{"compound": "SrMg3In", "space_group": "Pmma", "system": "(001) surface", "method": "ML-r2SCAN", "WF [eV]": 2.95}